ML estimates for possibly hypothetical materials

ML-DFT-HSE06 run on Ba(N₃)₂ (barium azide) (No. 11), calcium dopant on a nitrogen site (CaN) (remark: further charges may be stable) finished: transition level above valence band (+1/0) = 3.05 eV
ML-DFT-HSE06 run on H6C4Se3NO7 (P-1), Cl on O's site (remark: further charges may be stable) finished: transition level above valence band (+1/0) = 2.06 eV
ML-r2SCAN with HSE06 band edges run on Cu₃O₂₂Sc₄Sr₇Te₃ (No. 2), interstitial hydrogen atom (Hᵢ) (remark: further charges may be stable) finished: transition level above valence band (+1/0) = 1.74 eV
ML-DFT-HSE06 run on LiNbO2 (R3m), N on O's site (remark: further charges may be stable) finished: transition level above valence band (+1/0) = 0.03 eV
ML-DFT-HSE06 run on Ga₆O₁₄Sr₅ (No. 14), lanthanum dopant on a strontium site (LaSr) (remark: further charges may be stable) finished: transition level above valence band (+1/0) = 4.81 eV
ML-r2SCAN with HSE06 band edges run on MgAu2HfO4 (C2/c), Mg on Hf's site (remark: further charges may be stable) finished: transition level above valence band (+1/0) = 0.13 eV
ML-r2SCAN with HSE06 band edges run on Y₂Hf₂O₇ (yttrium hafnate) (No. 11), hafnium vacancy defect (VHf) (remark: further charges may be stable) finished: transition level above valence band (+1/0) = 1.29 eV
ML-r2SCAN with HSE06 band edges run on Y3CuO6 (P-1), Br on O's site (remark: further charges may be stable) finished: transition level above valence band (+1/0) = 1.26 eV
ML-r2SCAN+rVV10 with HSE06 band edges run on AsBa₃C₂N₃ (No. 164), nitrogen interstitial (Nᵢ) (remark: further charges may be stable) finished: transition level above valence band (+1/0) = 0.33 eV
ML-r2SCAN with HSE06 band edges run on BeCd₄S₅ (No. 82), sulfur interstitial (Sᵢ) (remark: further charges may be stable) finished: transition level above valence band (+1/0) = 0.69 eV
ML-DD-RSH-CAM run on La2Ag2O2TeSe (P4mm), F on La's site (remark: further charges may be stable) finished: transition level above valence band (+1/0) = 0.23 eV
ML-r2SCAN with HSE06 band edges run on MgSeO₃ (magnesium selenite) (No. 62), zinc dopant on an oxygen site (ZnO) (remark: further charges may be stable) finished: transition level above valence band (+1/0) = 2.55 eV
ML-r2SCAN+rVV10 with HSE06 band edges run on As₄CdGe₂Mg (No. 82), lithium dopant on a magnesium site (LiMg) (remark: further charges may be stable) finished: transition level above valence band (+1/0) = 0.01 eV
ML-r2SCAN+rVV10 with HSE06 band edges run on Cs5Nb2Se4Cl9 (Immm), Cl vacancy (remark: further charges may be stable) finished: transition level above valence band (+1/0) = 0.66 eV
ML-r2SCAN with HSE06 band edges run on CdP₂ (cadmium diphosphide) (No. 96), selenium dopant on a phosphorus site (SeP) (remark: further charges may be stable) finished: transition level above valence band (+1/0) = 1.57 eV
ML-DD-RSH-CAM run on BaHfO₈P₂ (No. 12), niobium dopant on a hafnium site (NbHf) (remark: further charges may be stable) finished: transition level above valence band (+1/0) = 4.68 eV
ML-DD-RSH-CAM run on CuFSrTe (No. 129), fluorine vacancy defect (VF) (remark: further charges may be stable) finished: transition level above valence band (+1/0) = 1.70 eV
ML-r2SCAN with HSE06 band edges run on BaO₁₂Pb₇ (No. 15), oxygen interstitial (Oᵢ) (remark: further charges may be stable) finished: transition level above valence band (+1/0) = 0.77 eV
ML-r2SCAN with HSE06 band edges run on AgMgO₄V (No. 62), strontium dopant on a silver site (Sr_Ag) (remark: further charges may be stable) finished: transition level above valence band (+1/0) = 2.84 eV
ML-r2SCAN with HSE06 band edges run on ZnTa2O6 (Pbcn), Sb on Ta's site (remark: further charges may be stable) finished: transition level above valence band (+1/0) = 0.81 eV
ML-DFT-HSE06 run on AuBiSe₂ (No. 166), selenium-on-gold antisite (SeAu) (remark: further charges may be stable) finished: transition level above valence band (+1/0) = 0.75 eV
ML-r2SCAN with HSE06 band edges run on CdO (cadmium oxide) (No. 186), sulfur dopant on an oxygen site (SO) (remark: further charges may be stable) finished: transition level above valence band (+1/0) = 0.17 eV
ML-DFT-HSE06 run on Mg2GaSbN4 (Pmn21), Sc on Mg's site (remark: further charges may be stable) finished: transition level above valence band (+1/0) = 2.63 eV
ML-DFT-HSE06 run on ZnInGaO4 (R3m), Pm on Zn's site (remark: further charges may be stable; 4f levels left out) finished: transition level above valence band (+1/0) = 3.01 eV
ML-DD-RSH-CAM run on Ag2SnGeS4 (Ibam), Sn vacancy (remark: further charges may be stable) finished: transition level above valence band (+1/0) = 0.09 eV
ML-DFT-HSE06 run on LiAlSe₂ (lithium aluminum selenide) (No. 115), selenium interstitial (Seᵢ) (remark: further charges may be stable) finished: transition level above valence band (+1/0) = 0.61 eV
ML-DFT-HSE06 run on As₂O₆Pt (No. 162), cobalt dopant on a platinum site (CoPt) (remark: further charges may be stable) finished: transition level above valence band (+1/0) = 0.09 eV
ML-DFT-HSE06 run on BeCdSe₂ (No. 8), indium dopant on a cadmium site (InCd) (remark: further charges may be stable) finished: transition level above valence band (+1/0) = 2.36 eV
ML-DFT-HSE06 run on ordered Sr₀.₇₅Ca₀.₂₅O (No. 225), oxygen interstitial (Oᵢ) (remark: further charges may be stable) finished: transition level above valence band (+1/0) = 0.30 eV
ML-r2SCAN with HSE06 band edges run on K2CdO2 (Pbcn), V on Cd's site (remark: further charges may be stable) finished: transition level above valence band (+1/0) = 2.72 eV
ML-r2SCAN with HSE06 band edges run on Cu₃NbS₄ (copper niobium sulfide) (No. 215), fluorine dopant on a sulfur site (FS) (remark: further charges may be stable) finished: transition level above valence band (+1/0) = 1.73 eV
ML-r2SCAN+rVV10 with HSE06 band edges run on Pb₃Rb₄Sn (No. 82), tin interstitial (Snᵢ) (remark: further charges may be stable) finished: transition level above valence band (+1/0) = 0.39 eV